Output of a DFT surrogate for possibly hypothetical materials:

crystal, space group, theory, intensity reflection coefficient at 550 nm [%]
Sr2Ag4SnBi3, P-4m2, ML-r²SCAN+rVV10, 43
In4Ir2Rh4Sc9Zn2, I4/mmm, ML-r²SCAN, 46